Surrogate-model predictions

Compound, Method, Remark, Result
film of cubic Ir(100) on cubic YPo(100), surrogate r2SCAN+rVV10, -, work per unit area to separate the interface into two free surfaces 3.4 J m⁻²
film of tetragonal CoGa3(100) on orthorhombic BaAu2P4(011), surrogate r2SCAN+rVV10, this method failed a lab check: work of separation, work per unit area to separate the interface into two free surfaces 1.7 J m⁻²
film of FeSi-type PdGa(110) on cubic CaF2(110), surrogate r2SCAN+rVV10, this method failed a lab check: work of separation, work per unit area to separate the interface into two free surfaces 0.6 J m⁻²
film of trigonal Er2O2Se(01-11) on cubic BaO(100), surrogate r2SCAN+rVV10, -, work per unit area to separate the interface into two free surfaces 0.7 J m⁻²
film of B2 NdCd(110) on rhombohedral AlF3(10-14), surrogate r2SCAN+rVV10, this method failed a lab check: work of separation, work per unit area to separate the interface into two free surfaces 1 J m⁻²
film of tetragonal Nb5Se4(100) on hexagonal Ru(0001), surrogate r2SCAN+rVV10, -, work per unit area to separate the interface into two free surfaces 2.4 J m⁻²
film of tetragonal CoGa3(100) on hexagonal WSe2(0001), surrogate r2SCAN+rVV10, this method failed a lab check: work of separation, work per unit area to separate the interface into two free surfaces 0.7 J m⁻²
P213 RuGe(110) on R-3m KYS2(10-14), surrogate r2SCAN+rVV10, -, work per unit area to separate the interface into two free surfaces 0.8 J m⁻²
film of hexagonal WN(10-10) on rhombohedral RbLaS2(10-14), surrogate r2SCAN+rVV10, this method failed a lab check: work of separation, work per unit area to separate the interface into two free surfaces 0.8 J m⁻²
film of tetragonal FePt(001) on CsCl-type HoMg(100), surrogate r2SCAN+rVV10, -, work per unit area to separate the interface into two free surfaces 4 J m⁻²
Pmmn CuTe(001) on Pnma GeS(100), surrogate r2SCAN+rVV10, this method failed a lab check: work of separation, work per unit area to separate the interface into two free surfaces 0.3 J m⁻²
film of monoclinic YNbO4(22-1) on cubic GaP(111)B, surrogate r2SCAN+rVV10, -, work per unit area to separate the interface into two free surfaces 1 J m⁻²
Im-3m V(111) on P6/mmm BaAg5(0001), surrogate r2SCAN+rVV10, -, work per unit area to separate the interface into two free surfaces 2.7 J m⁻²
film of tetragonal Zr3Te(101) on orthorhombic RuSb2(010), surrogate r2SCAN+rVV10, this method failed a lab check: work of separation, work per unit area to separate the interface into two free surfaces 2.5 J m⁻²
CoAl(110)/ZrN(110) interface, surrogate r2SCAN+rVV10, "this method has passed no lab check, and failed one on pairs that react", reversible work per unit area to separate the interface into two free surfaces 3.2 J m⁻²
film of hexagonal TaB2(0001) on cubic Nb3Pt(110), surrogate r2SCAN+rVV10, -, work per unit area to separate the interface into two free surfaces 5.9 J m⁻²
Pnnm CrB4(101) on P63/mmc PtSn(10-10), surrogate r2SCAN+rVV10, -, work per unit area to separate the interface into two free surfaces 1.9 J m⁻²
film of monoclinic Pt3Si(110) on tetragonal MoO2(101), surrogate r2SCAN+rVV10, -, work per unit area to separate the interface into two free surfaces 2.4 J m⁻²
Fm-3m Ni(100) on Cmce KO(110), surrogate r2SCAN+rVV10, this method failed a lab check: work of separation, work per unit area to separate the interface into two free surfaces 0.9 J m⁻²
film of AlB2-type ThNi2(0001) on face-centered cubic Ni(111), surrogate r2SCAN+rVV10, -, work per unit area to separate the interface into two free surfaces 4.4 J m⁻²
Im-3m K(111) on P-62m Pd2Si(0001), surrogate r2SCAN+rVV10, -, work per unit area to separate the interface into two free surfaces 1.2 J m⁻²
film of tetragonal Sr2TiO4(001) on cubic Cu3TaS4(100), surrogate r2SCAN+rVV10, -, work per unit area to separate the interface into two free surfaces 1 J m⁻²
Pd(001) on TiSi-ended Ti5Si3(10−11) (Mn5Si3 structure), surrogate r2SCAN+rVV10, "this method has passed no lab check, and failed one on pairs that react", reversible work per unit area to separate the interface into two free surfaces 4.6 J m⁻²
film of NaCl-type NdSb(100) on cubic Si(110), surrogate r2SCAN+rVV10, this method failed a lab check: work of separation, work per unit area to separate the interface into two free surfaces 1.5 J m⁻²